Surrogate-model predictions

Task: estimate the estimated r2SCAN+rVV10 result for P-6m2 TaN(10-10) on I4/mmm Pt2Si(101).
Answer: work of separation per unit area 1.48 J m-2

Q: What does estimated r2SCAN+rVV10 give for Pnma TiSi(001) on P63/mmc CrSb(0001)?
A: The work of separation per unit area is 2.55 J m-2.

Q: What does estimated r2SCAN+rVV10 give for Fm-3m Li3Sb(110) on Fm-3m MgSe(100)?
A: The work of separation per unit area is 0.54 J m-2.

Task: estimate the estimated r2SCAN+rVV10 result for a Ti3B4(001) [Immm]/SnO2(101) [P4_2/mnm] junction (remark: this method failed a lab check: work of separation).
Answer: work of separation per unit area 3.82 J m-2

Q: What does estimated r2SCAN+rVV10 give for a LiF(100) [Fm-3m]/BeO2H2(001) [P2_12_12_1] junction?
A: The work of separation per unit area is 0.26 J m-2.

Task: estimate the estimated r2SCAN+rVV10 result for P6/mmm NbB2(0001) on P63/mmc Ho(10-11).
Answer: work of separation per unit area 4.22 J m-2

Task: estimate the estimated r2SCAN+rVV10 result for a Ca3SiO(110) [Pnma]/WS2(0001) [P6_3/mmc] junction.
Answer: work of separation per unit area 0.68 J m-2

Q: What does estimated r2SCAN+rVV10 give for an InTe(110) [Fm-3m]/LiI(110) [Fm-3m] junction (remark: this method failed a lab check: work of separation)?
A: The work of separation per unit area is 0.56 J m-2.

Task: estimate the estimated r2SCAN+rVV10 result for a CaMg2Sb2(0001) [P-3m1]/BiSe2(100) [C2/m] junction.
Answer: work of separation per unit area 0.77 J m-2

Q: What does estimated r2SCAN+rVV10 give for a GaSe(0001) [P6_3/mmc]/GaF3(0001) [R-3c] junction?
A: The work of separation per unit area is 0.22 J m-2.

Task: estimate the estimated r2SCAN+rVV10 result for Pt(111)/NbC(110) (rock salt structure) (remark: this method has passed no lab check, and failed one on pairs that react).
Answer: interface separation energy 4.43 J m-2

Q: What does estimated r2SCAN+rVV10 give for a BaNbO3(110) [Pm-3m]/InP(110) [F-43m] junction (remark: this method failed a lab check: work of separation)?
A: The work of separation per unit area is 1.28 J m-2.

Task: estimate the estimated r2SCAN+rVV10 result for a VRh3(100) [Pm-3m]/CuAl2(101) [I4/mcm] junction.
Answer: work of separation per unit area 4.44 J m-2

Task: estimate the estimated r2SCAN+rVV10 result for a Cu3Sn(100) [Pmmn]/Y3GaO6(110) [Cmc2_1] junction (remark: this method failed a lab check: work of separation).
Answer: work of separation per unit area 0.88 J m-2

Q: What does estimated r2SCAN+rVV10 give for Fddd TiSi2(111) on P-3m1 La2O2S(01-11) (remark: this method failed a lab check: work of separation)?
A: The work of separation per unit area is 0.84 J m-2.

Q: What does estimated r2SCAN+rVV10 give for a Co2MnSi(110) [Fm-3m]/Ba3V2O8(01-12) [R-3m] junction (remark: this method failed a lab check: work of separation)?
A: The work of separation per unit area is 0.76 J m-2.